ML-DFT (r2SCAN) predicts that La2Ni4ZnGa3 (P-4m2) has a Young's modulus E of 49.5 GPa.

ML-DFT (r2SCAN) gives Rh7Ru4 (R-3m) a Young's modulus E of 450 GPa.

ML-r2SCAN+rVV10 predicts that FrTb2Ag3Te5 (Cmcm) has a Young's modulus E of 50 GPa.

ML-DFT (r2SCAN) gives HfZrIn8AgRh6 (I4mm) a Young's modulus E of 136 GPa.